Surrogate-model predictions

zinc-blende GaAs in F-43m, B on Ga's site next to Be on Ga's site
functional: estimated HSE06 hybrid DFT
pairing energy (positive means attraction) for (B_Ga-Be_Ga)′ formed from B_Ga^× + Be_Ga′: -0.07 eV

zinc-blende InP in F-43m, Ga on P's site next to Ti on In's site
functional: ML-estimated HSE06 hybrid DFT
pairing energy (positive means attraction) for p-type limit, EF = Ev: -0.06 eV

zinc-blende SiGe in F-43m, Pt on Ge's site next to Sn on Ge's site, an ordered alloy
functional: ML-predicted HSE06 hybrid DFT
pairing energy (positive means attraction) for p-type limit, EF = Ev: 0.09 eV

cubic boron arsenide in F-43m, no. 216, beryllium-on-boron substitution adjacent to a tungsten-on-boron substitution (BeB–WB)
functional: ML-estimated HSE06 hybrid DFT
pairing energy (positive means attraction) for neutral pair from neutral constituents: 1.89 eV

zinc-blende gallium phosphide in F-43m, no. 216, scandium-on-gallium substitution adjacent to oxygen in an interstitial position (Sc_Ga–O_i)
functional: ML-predicted HSE06 hybrid DFT
pairing energy (positive means attraction) for (Sc_Ga-O_i)^× formed from Sc_Ga^× + O_i^×: 0.38 eV

diamond cubic silicon, monovacancy adjacent to carbon in an interstitial position (V_Si–C_i)
functional: ML-estimated HSE06 hybrid DFT
pairing energy (positive means attraction) for (V_Si-C_i)′ formed from V_Si′ + C_i^×: 3 eV

zircon-type hafnium silicate, barium-on-silicon substitution adjacent to a carbon-on-hafnium substitution (BaSi–CHf)
functional: surrogate HSE06 hybrid DFT
pairing energy (positive means attraction) for (Ba_Si-C_Hf)′ formed from Ba_Si′ + C_Hf^×: 2.64 eV

α-quartz SiO2 in P3221, Ba on Si's site next to a vacancy of Si
functional: ML-predicted HSE06 hybrid DFT
pairing energy (positive means attraction) for (Ba_Si-V_Si)′′′′ formed from Ba_Si′′ + V_Si′′: 0.74 eV

IGZO in P2/m, no. 10, germanium-on-zinc substitution adjacent to a tin-on-gallium substitution (GeZn–SnGa), modeled as an ordered alloy
functional: ML-predicted HSE06 hybrid DFT
pairing energy (positive means attraction) for (Ge_Zn-Sn_Ga)^••• formed from Ge_Zn^•• + Sn_Ga^•: -0.7 eV

C in Fd-3m, Al on C's site next to In on C's site
functional: surrogate HSE06 hybrid DFT
pairing energy (positive means attraction) for n-type limit, EF = Ec: -2.47 eV

2H-tungsten diselenide, silicon-on-tungsten substitution adjacent to a selenium monovacancy (SiW–VSe)
functional: ML-HSE06 hybrid DFT
pairing energy (positive means attraction) for (Si_W-V_Se)^× formed from Si_W^× + V_Se^×: 0.34 eV

wurtzite gallium nitride, fluorine-on-nitrogen substitution adjacent to an yttrium-on-gallium substitution (FN–YGa)
functional: estimated HSE06 hybrid DFT
pairing energy (positive means attraction) for n-type limit, EF = Ec: 0.8 eV